Compound & Space group & Case & Theory & O adsorption energy (HSE06+D4) [eV] \\
\hline
YAgW$_2$O$_8$ & C2/m & (20-1) facet & an ML model of the study of adsorption in HSE06+D4 (starting from r²SCAN's structures) & 3.2 \\